These calculated values have been blurred a little, so none is exact.

Result for the Be_Ga–In_Ga complex in β-gallium oxide (C2/m), approximate DFT (r2SCAN) level, lowest energy found relative to the nearest pair (charge -1, 4.47 Å apart): about 0.16 eV.
For the transition level above valence band (-1/-2) for Mg on Ga's site next to Zn on Ga's site in β-Ga2O3 (C2/m), the approximate hybrid DFT (HSE06) value is 1.2 eV.
Approximate HSE06 + spin-orbit coupling | Al₀.₉₃₇₅In₀.₀₆₂₅As/Al₀.₅In₀.₅P, (110) orientation, at the in-plane lattice constant of GaAs | electron barrier from the first layer into the second | 0.0 eV
In approximate DFT (r2SCAN), the binding energy (positive if they attract) (S_O(0) + Li_i(-1) → S_O–Li_i(-1)) associated with the S_O–Liᵢ complex in α-quartz silica (P3₂21) (remark: the host may rearrange around S_O–Li_i(-1); the host may rearrange around Li_i(-1)) is 0.67 eV.
For Br (interstitial) at the boundary between the Si₀.₅Ge₀.₅ layer and the underlying Si(111) (impurity sheet density 0.65×10¹⁴ cm⁻²) (remark: another sort of site lies lower; the alloy is an ordered stand-in), the segregation energy (from the interior of Si) expected from approximate DFT (r2SCAN) is about -0.3 eV.
In the case of Ge on Al's site next to a vacancy of Al in α-Al2O3 (R-3c) (remark: Ge_Al–v_Al can rearrange into a lower defect; v_Al can rearrange into a lower defect), the binding energy (positive if they attract) (Ge_Al(+1) + v_Al(-2) → Ge_Al–v_Al(-1)) from approximate hybrid DFT (HSE06) is about 1.5 eV.
Evaluating the metastable transition level above valence band (+2/+1) for the As_Si–P_C complex in 4H-silicon carbide (remark: As_Si–P_C(+2) can rearrange into a lower defect) with approximate hybrid DFT (HSE06) gives about 2.6 eV.
In approximate hybrid DFT (HSE06), the transition level below conduction band (+1/0) associated with the N_O–N_O complex in sinoite (disilicon dinitride oxide) is about 4.56 eV.
Checked the approximate r²SCAN+rVV10 with HSE06 band edges hole barrier from the lower sheet into the upper for a ZrS₃/WSi₂N₄ heterobilayer (remark: this method failed a lab check: barrier for holes) and got 1.33 eV.
When the Fm3̄m MgO(100)/P4/nmm SnO(001) interface is treated with approximate r²SCAN+rVV10 with HSE06 band edges, the valence offset (film less substrate) is about -2.5 eV.
Method: approximate dielectric-dependent hybrid + spin-orbit coupling; property: hole barrier from the first layer into the second; structure: β-AlGa₀.₇₅In₀.₂₅O₃/β-Al₁.₂₅In₀.₅Ga₀.₂₅O₃, (001) orientation, at the in-plane lattice constant of β-AlIn₀.₂₅Ga₀.₇₅O₃ (remark: this method failed a lab check: barrier for holes); value: -0.1 eV.
The approximate hybrid DFT (HSE06) value of the partition energy (inside AlAs less inside GaAs) for substitutional Te on the As site at the AlAs/GaAs(001) interface (impurity sheet density 1.56×10¹⁴ cm⁻²) is about -0.04 eV.
